Properties predicted by machine learning for real and hypothetical materials (not first-principles results)

Formula & Symmetry & System & Functional & Remark & Result \\
\hline
Ru(10$\bar{1}$1) contact to HfS$_3$(001), coincidence cell 2 & - & - & ML-r²SCAN+rVV10 with HSE06 band edges & this method failed a lab check & electron barrier height 0.2 eV \\
Ir$_2$HfS$_3$ & P2, no. 3 & (010) face & ML-r²SCAN+rVV10 & - & work function 5.1 eV \\